Values estimated by a neural network:

With ML-r2SCAN+rVV10 with HSE06 band edges, we obtain for P-4m2 Si3Ge(112) [diamond structure (110)] on P-3m1 SrZn2As2(0001) a VBM of the film relative to the substrate of 0.0 eV. With ML-r2SCAN+rVV10 with HSE06 band edges, we obtain for a half-Heusler ZrCoBi(110)/cubic CdTe(110) junction a VBM of the film relative to the substrate of 0.9 eV. With ML-r2SCAN+rVV10 with HSE06 band edges, we obtain for a trigonal Te(10-10)/monoclinic TaON(100) junction a VBM of the film relative to the substrate of 2.6 eV. Calculations on P63/m Si3N4(10-10) on Fm-3m PbS(100) with ML-r2SCAN+rVV10 with HSE06 band edges yield a VBM of the film relative to the substrate of -1.8 eV. With ML-r2SCAN+rVV10 with HSE06 band edges, we obtain for an orthorhombic CaBr2(110)/rhombohedral Al2O3(01-12) junction, lattice match 2 a VBM of the film relative to the substrate of 1.2 eV. Calculations on a trigonal MgBr2(0001)/rock-salt NaI(100) junction with ML-r2SCAN+rVV10 with HSE06 band edges yield a VBM of the film relative to the substrate of -1.8 eV. With ML-r2SCAN+rVV10 with HSE06 band edges, we obtain for R-3c Ga2O3(0001) on P21/m V2O5(001) a VBM of the film relative to the substrate of 1.8 eV. With ML-r2SCAN+rVV10 with HSE06 band edges, we obtain for an orthorhombic AlInN2(100) [wurtzite (11-20)]/rhombohedral InGaZnO4(11-20) junction a VBM of the film relative to the substrate of 1.3 eV. Calculations on Fm-3m SnTe(100) on I4/mmm CaO2(001) with ML-r2SCAN+rVV10 with HSE06 band edges yield a VBM of the film relative to the substrate of 2.4 eV. With ML-r2SCAN+rVV10 with HSE06 band edges, we obtain for an orthorhombic SiS2(010)/perovskite YScO3(001) junction, lattice match 3 a VBM of the film relative to the substrate of -0.7 eV. Calculations on I-4 Hg2GeSe4(001) on R3m KBrO3(11-20) with ML-r2SCAN+rVV10 with HSE06 band edges yield a VBM of the film relative to the substrate of 1.8 eV. Calculations on an orthorhombic CaB2O4(101)/cubic SrTiO3(100) junction, lattice match 4 with ML-r2SCAN+rVV10 with HSE06 band edges yield a VBM of the film relative to the substrate of -0.9 eV. Calculations on a cubic Ge(100)/rhombohedral Bi2GeTe4(0001) junction with ML-r2SCAN+rVV10 with HSE06 band edges yield a VBM of the film relative to the substrate of 0.7 eV. With ML-r2SCAN+rVV10 with HSE06 band edges, we obtain for a cuprite Cu2O(111)/trigonal SiO2(01-11) junction a VBM of the film relative to the substrate of 3.6 eV. With ML-r2SCAN+rVV10 with HSE06 band edges, we obtain for a tetragonal CuBSe2(101)/kesterite Cu2ZnSnS4(001) junction, lattice match 3 a VBM of the film relative to the substrate of 0.2 eV. Calculations on a trigonal TiS2(0001)/cubic NaBr(100) junction with ML-r2SCAN+rVV10 with HSE06 band edges yield a VBM of the film relative to the substrate of 0.7 eV. Calculations on P-3m1 Ge2Sb2Te5(0001) on I213 Hg3Te2Cl2(100) with ML-r2SCAN+rVV10 with HSE06 band edges yield a VBM of the film relative to the substrate of 1.5 eV. Calculations on a monoclinic ZrS3(001)/tetragonal SrS2(112) junction with ML-r2SCAN+rVV10 with HSE06 band edges yield a VBM of the film relative to the substrate of -1.6 eV. Calculations on a tetragonal Bi2O2Se(101)/trigonal BaMg2Sb2(0001) junction, lattice match 2 with ML-r2SCAN+rVV10 with HSE06 band edges yield a VBM of the film relative to the substrate of -1.3 eV. With ML-r2SCAN+rVV10 with HSE06 band edges, we obtain for a tetragonal PbTiO3(100)/orthorhombic Ba2ZnBi2(010) junction a VBM of the film relative to the substrate of -3.0 eV. With ML-r2SCAN+rVV10 with HSE06 band edges, we obtain for an α-Cr2O3(0001)/sulvanite-type Cu3VSe4(110) junction a VBM of the film relative to the substrate of -1.4 eV. With ML-r2SCAN+rVV10 with HSE06 band edges, we obtain for P-3m1 CaCd2As2(0001) on I4/mmm Tb2O2Te(102), fit 2 (remark: 4f levels left out) a VBM of the film relative to the substrate of 0.6 eV. Calculations on a hexagonal InN(10-10)/tetragonal BaTiO3(110) junction, lattice match 2 with ML-r2SCAN+rVV10 with HSE06 band edges yield a VBM of the film relative to the substrate of 1.8 eV. With ML-r2SCAN+rVV10 with HSE06 band edges, we obtain for a cubic CsPbF3(100)/rhombohedral RbSmO2(0001) junction, lattice match 2 (remark: 4f levels left out) a VBM of the film relative to the substrate of -1.9 eV.